Provenance: each value below was estimated by a machine-learned model emulating the named method, and none was calculated or measured. Some random noise has been added.

In ML-estimated r2SCAN, the dopant segregation energy (best interface site relative to the semiconductor interior, negative if the interface is preferred) associated with Bi occupying one Si site at the junction of amorphous Y0.8Ta0.2O1.7 and SiGe3(001) (remark: an idealized interface; a learned potential made the glass) is -0.5 eV.
For a system consisting of an interface holding 7.9e14 atoms/cm² of Si between NiAl(110) and rutile-type MgF2(100) (remark: this method failed a lab check: a work of adhesion's change between two substrates), the ML-estimated r2SCAN+rVV10 work of separation is 0.3 J/m².
In ML-estimated r2SCAN+rVV10, the work of separation after relaxation associated with Ca(111) on C-ended WC(0001) (tungsten carbide structure) with 5.3e14 F atoms per square centimetre trapped beneath the film (remark: this method has passed no lab check, and failed one on pairs that react) is 3.9 J/m2.
The work of adhesion (energy per area to part the interface into relaxed surfaces, leaving the impurity where the energy is lower) obtained with ML-estimated r2SCAN for the TiN(001)/α-MoB-type WB(112) boundary decorated with 10.4 atoms of Mn per square nanometre (remark: not checked against measurements) is about 2.8 J/m².
